Machine-learning estimates, not calculations

crystal	symmetry	system	theory	remark	result
GaN (gallium nitride)	-	B_Ga–Coᵢ	ML-hybrid DFT (HSE06)	shallow levels aren't counted	charge-state transition level (3+/2+) referenced to the VBM 0.55 eV
alpha-alumina	-	Fe_Al–Mg_Al	surrogate hybrid DFT (HSE06)	-	binding energy Eb (positive means attraction) for Fe_Al•• + Mg_Al× ⇌ (Fe_Al–Mg_Al)•• 0.43 eV
monoclinic hafnium oxide	P2₁/c, monoclinic	La_Hf–Si_O	ML-estimated hybrid DFT (HSE06)	shallow levels aren't counted	charge-state transition level (0/-) referenced to the VBM 3.18 eV